InSb/Al0.6875Ga0.3125Sb on CdTe(001) by ML-HSE06 + SOC (remark: this method failed a lab check) -> CBO (Al0.6875Ga0.3125Sb relative to InSb) 0.6 eV
TaS2–1L Bi2Te3 interface by ML-r²SCAN+rVV10 -> rigid work of separation 0.3 J/m^2
BiNp2Te3 (P-4m2, No. 115), (001) surface by ML-r²SCAN+rVV10 -> work function φ 4.7 eV
Ba4Fe6P4O23 (Pnma, No. 62) by ML-r2SCAN meta-GGA -> low-frequency dielectric constant 13
Ca2YMoO6 (Pmn2_1, No. 31), at T = 300 K by ML-r2SCAN meta-GGA -> phonon thermal conductivity of the isotopically pure crystal 2.8 W m-1 K-1
Cu3Au(111) on a NaTaO3(010) substrate by ML-r²SCAN+rVV10 with HSE06 band edges -> n-type Schottky barrier 0.7 eV
TiAl(101) on LiGaO2(010) (β-NaFeO2 structure) by ML-r²SCAN+rVV10 with HSE06 band edges -> n-type Schottky barrier 0.8 eV
amorphous Ta2O5-CaO (46.2 mol% CaO, balance Ta2O5) by ML-r²SCAN with HSE06's shift (remark: a learned potential made the glass; this method failed a lab check) -> estimated Tauc optical gap 4.9 eV